P-6m2 MoP(10-10) on P63mc ZnO(10-10) by ML-r2SCAN+rVV10 (remark: this method failed a lab check) → ideal work of separation (W$_{sep}$) 1.32 J m-2
a-AlSiTiON (15.2 at.% Al, 14.8 at.% Si, 8 at.% Ti, 49 at.% O and 13 at.% N) by ML-r2SCAN+rVV10 (remark: a learned potential made the glass) → modulus of elasticity 133 GPa
Cu2 Ge2 Na1 (I4/mmm) by ML-DFT-r2SCAN → incompressibility 72 GPa
V3Sb (Pm-3n), neutral V vacancy, V-rich by ML-DFT-r2SCAN → formation enthalpy 2.10 eV
amorphous Al56Si33K11 oxide by ML-r2SCAN+rVV10 (remark: a learned potential made the glass) → mass per unit volume 2.57 g/cm^3
Mn2 Pd2 Rh1(010) surface (P1) by ML-DFT-r2SCAN → work function Φ 4.53 eV
Al1 O6 Sr1 Ti1 Y1 (R3) by ML-r2SCAN and HSE06 → ε$_{∞}$ 4.22
Ni1 O24 Ti11 (Pmmm) by ML-DFT-HSE06 → predicted band gap 1.69 eV
fcc copper(100)/cubic ruthenium monosilicide (110) stack by ML-r2SCAN+rVV10 with HSE06 band edges (remark: this method failed a lab check) → electron injection barrier 0.48 eV
Al2 Ba1 Ge1 S6 (P1), S vacancy defect, in the growth limit that most favours this defect by ML-r2SCAN+rVV10 with HSE06 band edges (remark: further charges may be stable) → defect formation energy with E$_{F}$ halfway between the VBM and CBM 1.38 eV
Ge8HCsN4O2 (P-1) by ML-r2SCAN+rVV10 → average electron effective mass 0.64 m_e
CuSbAsO6 (C2/c), (110) surface, from the bulk band edges by ML-DFT-HSE06 → ionization energy 8.68 eV